Estimated by a model fitted to DFT

P63/mmc Mg(0001) on Pnma SrY2O4(100) by surrogate r2SCAN+rVV10 (remark: this method failed a lab check: work of separation) → work of separation 0.63 J/m²
In(110) (I4/mmm) deposited on Tc(10-10) (P6₃/mmc) by surrogate r2SCAN+rVV10 → work of separation 2.78 J/m²